Machine-learning estimates, not calculations

| crystal | space group | system | theory | remark | result |
|---|---|---|---|---|---|
| 4H-SiC | P63mc | 1NN complex of Cu on the Si sublattice with a single Li interstitial | surrogate HSE06 | shallow levels aren't counted | transition level below conduction band (0/-1) 2.26 eV |
| β-Si3N4 | - | first-neighbour pair formed by the Nb_Si substitutional defect and Zr at a site normally held by Si | surrogate HSE06 | shallow levels aren't counted | ε(-2/-3) measured down from the conduction band edge 0.28 eV |
| Hf0.5Zr0.5O2 in hafnia's polar orthorhombic form, with Hf and Zr in alternate (001) planes | - | In on Zr's site next to K on Hf's site | ML-HSE06 | shallow levels aren't counted | CBM-referenced depth of ε(-2/-4) 3.57 eV |
| monoclinic HfO2 | P21/c | I on O's site next to In on Hf's site | estimated HSE06 | shallow levels aren't counted | transition level below conduction band (0/-2) 0.47 eV |
| bixbyite In2O3 | Ia-3 | complex of a copper atom at an interstitial site and a Cu_i interstitial | surrogate HSE06 | shallow levels aren't counted | transition level below conduction band (+4/+3) 1.86 eV |